Learned estimates of DFT results for known or invented materials.

[ML-HSE06 hybrid DFT] Rb2MnCl4Se2 (No. 69): estimated energy gap = 0.8 eV
[ML-HSE06 hybrid DFT] Ti2Mn2RhIrGe2 (No. 119): estimated energy gap = 0.9 eV
[ML-HSE06 hybrid DFT] CaErAgSe2I2 (No. 59) (remark: 4f levels left out): estimated energy gap = 3.0 eV
[ML-HSE06 hybrid DFT] NaSr4SiS4 (No. 111): estimated energy gap = 1.0 eV
[an ML model of an optimally tuned hybrid with spin-orbit coupling] BaSn2O5 (No. 15): estimated energy gap = 4.0 eV
[ML-HSE06 hybrid DFT] Ta3As(PO4)6 (No. 1): estimated energy gap = 4.1 eV
[ML-HSE06 hybrid DFT] Cs6K4Rb2Sc3Sb7 (No. 2): estimated energy gap = 1.7 eV
[ML-QSGW] AgZn3GaSe5 (P1): estimated energy gap = 2.8 eV
[ML-HSE06 hybrid DFT] C5H4Cl2Cu3N3 (No. 11): estimated energy gap = 2.5 eV
[ML-HSE06 hybrid DFT] C17H13N3O2S (No. 2): estimated energy gap = 3.2 eV
[ML-PBE0] YAgMo2O8 (No. 2): estimated energy gap = 4.0 eV
[ML-HSE06 hybrid DFT] BaSrZnN2 (No. 107): estimated energy gap = 1.5 eV
[ML-HSE06 hybrid DFT] Gd2MgBe2Ge2O10 (No. 14): estimated energy gap = 5.9 eV
[ML-HSE06 hybrid DFT] C13H21VO3 (No. 4): estimated energy gap = 3.8 eV
[ML-HSE06 hybrid DFT] Pd5N2Au2 (No. 2): estimated energy gap = 0.0 eV
[ML-HSE06 hybrid DFT] Nb2Te3S (No. 187): estimated energy gap = 0.0 eV